Machine-learning estimates, not calculations

* anatase TiO2, empty O lattice site with W at a site normally held by Ti as its nearest neighbour: ML-predicted HSE06 binding energy when E_F lies at the conduction band's bottom 0.16 eV
* zinc-blende InP, complex of a Fe atom occupying an In site and an O atom occupying a P site: ML-predicted HSE06 binding energy for E_F pinned at the valence band's top 0.28 eV
* wurtzite GaN, single Ti atom replacing Ga adjacent to substitutional C on the N site: ML-predicted HSE06 binding energy of the complex formed via C_N(0) + Ti_Ga(+1) → C_N–Ti_Ga(+1) 0.07 eV
* silicon, Fe_i interstitial beside a cobalt interstitial: ML-predicted HSE06 pair binding energy (Co_i(+1) + Fe_i(0) → Co_i–Fe_i(+1)) 0.28 eV
* β-Ga2O3, complex of C on the O sublattice and one Mo atom in place of a host Ga atom at nearest-neighbour separation: estimated HSE06 binding energy when E_F lies at mid-gap -0.17 eV
* monoclinic HfO2 [P21/c], N_i interstitial beside indium replacing a hafnium atom: ML-predicted HSE06 reaction energy gain for In_Hf(-1) + N_i(+3) → In_Hf–N_i(+2) 1.35 eV
* zinc-blende GaP, nearest-neighbour pair of Hf on the Ga sublattice and the Sr_Ga substitutional defect: surrogate HSE06 equilibrium binding energy at the conduction band's bottom 0.38 eV
* C [Fd-3m], O_C-Be_i complex: ML-HSE06 binding energy (positive if they attract) (between neutral defects) 3.77 eV
* diamond-cubic Ge, S on Ge's site next to interstitial Cl: ML-estimated HSE06 binding energy (positive if they attract) (S_Ge(0) + Cl_i(+1) → S_Ge–Cl_i(+1)) 1.67 eV
* hexagonal La2O3, nearest-neighbor pair of Sc at a La site and N at an O site: ML-HSE06 binding energy with the Fermi level at mid-gap 0.13 eV
* hexagonal GeO2, Mg_Ge-N_O pair: ML-predicted HSE06 binding energy of the neutral pair 2.01 eV
* bixbyite In2O3, carbon atom at an interstitial site beside zinc replacing an indium atom: surrogate HSE06 complex binding energy for total charge +1 1.87 eV
* quartz (SiO2) [P3221], interstitial Na next to an O interstitial: ML-estimated HSE06 neutral binding energy 4.86 eV
* c-BN, Mo in place of one B atom paired with a Fe atom at an interstitial site: ML-estimated HSE06 binding energy of the complex formed via Mo_B(0) + Fe_i(0) → Mo_B–Fe_i(0) 1.8 eV
* zinc-blende GaAs, complex of Be replacing a Ga atom and a Te atom occupying an As site: ML-estimated HSE06 reaction energy gain for Be_Ga(-1) + Te_As(+1) → Be_Ga–Te_As(0) 0.48 eV
* litharge-type SnO, Sr_Sn-Cr_i complex: ML-predicted HSE06 binding energy for all-neutral constituents 0.13 eV
* cuprite Cu2O, Ga occupying one O site adjacent to the Cl interstitial: ML-predicted HSE06 binding energy of the 0 complex 1.28 eV
* α-BeO, interstitial Cl next to interstitial H: ML-estimated HSE06 energy gain upon Cl_i(-1) + H_i(-1) → Cl_i–H_i(-2) 0.31 eV
* cubic Y2O3, Be-on-Y substitution in the first coordination shell of Ta on the Y sublattice: ML-predicted HSE06 complex binding energy, Be_Y(+1) + Ta_Y(+2) → Be_Y–Ta_Y(+3) 0.17 eV
* rhombohedral LaAlO3 [R-3c], Zr_Al-F_i complex: ML-HSE06 binding energy at E_F = mid-gap 0.61 eV
* monoclinic ZrO2, B_Zr-V_O pair: ML-estimated HSE06 defect-pair binding energy for B_Zr(-1) + v_O(-1) → B_Zr–v_O(-2) 0.7 eV
* Hf0.5Zr0.5O2 in hafnia's polar orthorhombic form, with Hf and Zr in alternate (001) planes, Zr_Hf substitutional defect and the Mn interstitial on neighbouring sites: ML-estimated HSE06 neutral binding energy 0.27 eV
* 4H-SiC [P63mc], F_C-Te_Si pair: surrogate HSE06 binding energy with the Fermi level at mid-gap 0.95 eV
* bulk 2H-WSe2, Ge_W-Na_W complex: ML-estimated HSE06 reaction energy gain for Ge_W(-2) + Na_W(-2) → Ge_W–Na_W(-4) -0.64 eV
* wurtzite ZnO [P63mc], complex of an Ag_Zn substitution and copper on the zinc site: ML-estimated HSE06 binding energy of the complex formed via Ag_Zn(0) + Cu_Zn(0) → Ag_Zn–Cu_Zn(0) 0.26 eV
* hafnon, HfSiO4, La on the Hf sublattice as a nearest neighbour of Cd at a site normally held by Hf: ML-estimated HSE06 Fermi-level-dependent binding energy at the valence band's top 0.27 eV
* InGaZnO4 [P2/m], nearest-neighbor pair of interstitial Li and Si substituting for In, an ordered alloy: surrogate HSE06 binding energy with pair and constituents neutral -0.04 eV
* theta-Al2O3, one In atom in place of a host Al atom and substitutional Sr on the Al site side by side: ML-HSE06 binding energy (attraction positive) for In_Al(0) + Sr_Al(-1) → In_Al–Sr_Al(-1) -0.01 eV
* SiGe, ordered as zinc blende (the real alloy is random), nearest-neighbor pair of a hydrogen atom at an interstitial site and bismuth in place of one silicon atom: surrogate HSE06 pair binding energy for a Fermi level at the conduction band's bottom 0.58 eV
* bulk 2H-MoS2, Sn_Mo-Ta_Mo complex: estimated HSE06 neutral-state association energy -0.07 eV
* β-Si3N4 [P63/m], nearest-neighbour configuration of the I_N substitutional defect and one Li atom in place of a host Si atom: surrogate HSE06 pair binding energy (I_N(+1) + Li_Si(-3) → I_N–Li_Si(-2)) 3.49 eV
* zinc-blende CdTe, I substituting for Te beside a Ga_Te substitution: ML-estimated HSE06 complex binding energy for total charge 0 0.49 eV